Rough figures, taken from calculations and perturbed at random

approximate HSE06 gives S on O's site next to interstitial Cu in monoclinic HfO2 (P21/c) (remark: a level of S_O–Cu_i may be missing) a pair binding energy (positive means attraction) for S_O²⁺ + Cuᵢ²⁺ -> (S_O–Cuᵢ)⁴⁺ of -0.42 eV.